Estimates from a network trained on simulations for possibly hypothetical materials:

formula & symmetry & method & surface formation energy [J/m2] \\
\hline
(103) Ce$_{2}$ZrN$_{3}$ surface & Immm, #71 & ML-r2SCAN & 1.2 \\